compound	symmetry	system	functional	remark	result
Ir in the Ni matrix (T = 700 K)	-	-	ML-r²SCAN	-	free energy of grain boundary segregation -0.21 eV
LuCuZnSe3	R3m	(11-20) surface	ML-r²SCAN	-	surface energy per unit area 0.55 J/m^2
Ir in the Al matrix (T = 750 K)	-	-	ML-r²SCAN	-	free energy of grain boundary segregation -0.62 eV
GaAs₀.₁₈₇₅P₀.₈₁₂₅–InAs heterointerface (substrate: GaAs(001))	-	-	ML-HSE06 + SOC	this method failed a lab check	conduction-band offset (InAs minus GaAs₀.₁₈₇₅P₀.₈₁₂₅) -0.72 eV